Predictions of a model fitted to DFT for real and hypothetical materials (not simulated directly).

Q: What does ML-r2SCAN with HSE06 band edges give for ZrSi on a Ge(111) substrate (remark: this method failed a lab check)?
A: The Schottky barrier height for electrons is 0.44 eV.

Task: estimate the ML-HSE result for triclinic MnSr2N3 (P-1, triclinic).
Answer: ε_∞ 6.24

Q: What does ML-r²SCAN give for the (105) surface of LaSi2 (I41/amd)?
A: The WF is 3.58 eV.

Task: estimate the ML-r2SCAN+rVV10 result for monoclinic C10H10Br2O4 (P21/c, monoclinic).
Answer: hole eff. mass 5.2 m_e